These notes report only estimates from a machine-learned model of what the named methods would give, not calculations or measurements. Some random noise has been added.

Our surrogate r2SCAN estimate of the segregation energy per dopant atom for Sb at a site normally held by Si at the interface that Si(111) forms with TaNi2 (remark: an idealized interface) is about -0.6 eV.
What does surrogate r2SCAN give for the dopant segregation energy (positive if the dopant prefers the semiconductor interior to every interface site) of substitutional Sb at the buried interface of FeGe-covered Ge(110) (remark: an idealized interface)? -1.27 eV.
Surrogate r2SCAN puts the interfacial segregation energy (energy at the preferred interface site, taking the semiconductor interior as zero) for the Be_Si substitutional defect located at the Si(001)/Cu boundary (remark: an idealized interface) at -1.9 eV.
Surrogate r2SCAN dopant segregation energy (best interface site relative to the semiconductor interior, negative if the interface is preferred) for Te substituting for Si at the buried interface of PtGa2 (fluorite type)-covered Si(111) (remark: an idealized interface): about -2.07 eV.
The surrogate r2SCAN value of the segregation energy (best interface site versus semiconductor bulk, negative values favour pile-up) for an interface between MoSi2 (MoSi2 type) and Ge(001) containing a single N interstitial (remark: an idealized interface) is -2.51 eV.
Surrogate r2SCAN segregation energy for interstitial Mn at the interface between TiGe2 and Si(111) (remark: an idealized interface): -1.84 eV.
Property: dopant segregation energy (positive if the dopant prefers the semiconductor interior to every interface site); system: a substitutional Mg atom at the YIr/Si(001) interface (remark: an idealized interface); surrogate r2SCAN value: -3.6 eV.
The value we adopt for the surrogate r2SCAN segregation energy per atom (most stable interface position minus a position inside the semiconductor) of the VGe2/Si(111) heterointerface hosting an interstitial Pt atom (remark: an idealized interface) is -2.1 eV.
Surrogate r2SCAN interfacial dopant segregation energy for substitutional Te at the junction of WSi2 and Ge(110) (remark: an idealized interface): -2.0 eV.
[surrogate r2SCAN] The segregation energy (negative when the best interface site is more stable than a site inside the semiconductor) for the Zr_i defect at the buried interface of Ru2Si-covered Ge(110) (remark: an idealized interface) is about -2.59 eV.
Surrogate r2SCAN | one Li atom in an interstitial position located at the Ge(110)/Re boundary (remark: an idealized interface) | interface segregation energy (referenced to the dopant inside the semiconductor, negative if the best interface site attracts it) | -0.5 eV
Turning to interstitial vanadium where TiSi2 (C54) meets SiGe(110) (remark: an idealized interface), the surrogate r2SCAN dopant segregation energy (positive if the dopant prefers the semiconductor interior to every interface site) amounts to -1.6 eV.
In the case of one Al atom in an interstitial position at the interface that Si(110) forms with TaPt3 (relaxed from COD 1523695) (remark: an idealized interface), the segregation energy from surrogate r2SCAN is -3.6 eV.
